Neural-network predictions for possibly hypothetical materials (not simulated directly).

ML-DFT-r2SCAN run on ZrRu deposited on β-Ga₂O₃(001) finished: γ_int = -1.36 J/m2
ML-DFT-r2SCAN run on GdY₇O₁₂ (#24), neutral O monovacancy (V_{O}), O-rich regime finished: formation energy = 7.00 eV
ML-r2SCAN+rVV10 with HSE06 band edges run on monolayer bismuth telluride on a Ta₂Se electrode (remark: this method failed a lab check) finished: Schottky barrier height for electrons = -0.73 eV
ML-r2SCAN+rVV10 run on PtCoO₂(0001)/Ba₂TiSi₂O₈(110) junction, coincidence cell 2 (remark: this method failed a lab check) finished: separation work = 1.95 J/m2
ML-HSE06 with spin–orbit coupling run on InAsP (P content 75%)/InAlAs (In content 87.5%), pseudomorphic on In₀.₉₃₇₅Al₀.₀₆₂₅P(001) (remark: this method failed a lab check) finished: valence band lineup (InAs₀.₂₅P₀.₇₅ measured from In₀.₈₇₅Al₀.₁₂₅As) = -0.33 eV
ML-r2SCANh run on Ba6Na3Ti2In3O16 (C2/c) finished: high-frequency dielectric constant ε_∞ = 3.87
ML-HSE06 with spin-orbit coupling run on Tl₂Mn₂VSe₄ (#12) finished: estimated band gap = 1.54 eV
ML-r2SCAN+rVV10 run on La₀.₇₁Hf₀.₂₃Sc₀.₀₆O₁.₆₁ glass (remark: a learned potential made the glass) finished: mass density ρ_m = 6.82 g/cm^3
ML-HSE06+D3 run on Ba₂Sn₃S₈ (#12) finished: estimated band gap = 1.96 eV
ML-RPBE run on Ca2BaN2 (I4/mmm), (110) surface finished: E_ads(H) from RPBE = -0.76 eV
ML-DFT-r2SCAN run on In₀.₅₉Sn₀.₁₉Al₀.₁₂Hf₀.₁O₁.₆₅ glass (remark: a learned potential made the glass) finished: dielectric constant κ (static) = 15.6
ML-r2SCAN and r2SCAN+rVV10 run on KAuS2 (P312) finished: high-frequency dielectric constant ε_∞ = 5.86
ML-r2SCAN+rVV10 run on Ba3GeS5 (I4/mcm), temperature: 300 finished: mean κ_lat at room temperature with no phonon–isotope scattering (r2SCAN phonon BTE) = 0.77 W/mK
ML-r2SCAN+rVV10 run on silicon aluminum gallium oxynitride glass (Si₀.₅₁Al₀.₄Ga₀.₀₉O₁.₃₂N₀.₂₉) (remark: a learned potential made the glass) finished: energy of formation ΔE_f = -2.59 eV atom⁻¹
ML-DFT-r2SCAN run on CaHgTi₂O₆ (#26) finished: compression modulus = 163 GPa
ML-r2SCAN+rVV10 with HSE06 band edges run on monolayer MoSi₂N₄ on a gallium(010) electrode (remark: this method failed a lab check) finished: Schottky barrier height for electrons = 0.79 eV
ML-r2SCAN with HSE06 band edges run on Cu₂ZnSiTeS₃ (#8), Cd atom occupying a Si lattice site (Cd_{Si}), in the growth regime where the defect forms most readily (remark: further charges may be stable) finished: formation energy for E_F in the middle of the band gap = 1.38 eV
ML-r2SCAN+rVV10 run on (001)-oriented Re₃S₄Cl surface (#2) finished: ionisation energy = 6.41 eV
ML-DFT-r2SCAN run on ordered Y₂Ni₄GeSb₂.₂₅P₀.₇₅ (#115) finished: rigidity modulus = 52 GPa
ML-DFT-r2SCAN run on largely disordered CaNb/a-HfO₂ (remark: a learned potential made the glass) finished: unrelaxed work of separation = 3.51 J/m2
ML-r2SCAN+rVV10 run on amorphous Sb9Zr7W4Se80 (remark: a learned potential made the glass) finished: mass density ρ_m = 4.71 g/cm^3
ML-DFT-r2SCAN run on ordered V₃Ga₀.₂₅Al₀.₇₅ (#160) finished: estimated band gap = 0.00 eV
ML-r2SCAN with HSE06's shift run on Te₀.₆₈Al₀.₃₂ glass (remark: a learned potential made the glass; this method failed a lab check) finished: estimated E_g (Tauc) = 1.20 eV
ML-r2SCAN+rVV10 run on SrGa₄(103)/BaAgSb(101̄2) junction (remark: this method failed a lab check) finished: separation work = 1.13 J/m2
ML-DFT-HSE06 run on KTlO2 (R-3m), S on O's site (remark: further charges may be stable) finished: (1−/0) level relative to the valence band maximum = 2.43 eV
ML-HSE06+D3 run on Ga5Sb5S6O9 (P21) finished: estimated band gap = 2.92 eV
ML-DFT-r2SCAN run on Y₁₀Ga₃Tc₂B₂C₃ (#127) finished: E_form = -0.46 eV atom⁻¹
ML-DFT-r2SCAN run on ScZr3 (P63/mmc), (0001) surface finished: vacuum work function = 4.10 eV
ML-r2SCAN+rVV10 run on amorphous Mo88Al12 oxide (remark: a learned potential made the glass) finished: mass density ρ_m = 4.44 g/cm^3
an ML model of a dielectric-dependent hybrid with spin–orbit coupling run on SrHfO3/Ba0.5Pb0.5Hf0.75Ti0.25O3 on LaInO3(001) (remark: this method failed a lab check) finished: conduction band lineup (Ba₀.₅Pb₀.₅Hf₀.₇₅Ti₀.₂₅O₃ measured from SrHfO₃) = -1.63 eV
ML-r2SCAN+rVV10 run on amorphous Ti50Sn41Al9 oxide (remark: a learned potential made the glass) finished: mass density ρ_m = 5.07 g/cm^3
ML-HSE06 with spin–orbit coupling run on InAlAs (In content 37.5%)/In₀.₀₆₂₅Al₀.₅₆₂₅Ga₀.₃₇₅As₀.₃₁₂₅P₀.₆₈₇₅, pseudomorphic on GaSb(001) (remark: this method failed a lab check) finished: conduction band lineup (In₀.₀₆₂₅Al₀.₅₆₂₅Ga₀.₃₇₅As₀.₃₁₂₅P₀.₆₈₇₅ measured from In₀.₃₇₅Al₀.₆₂₅As) = -0.17 eV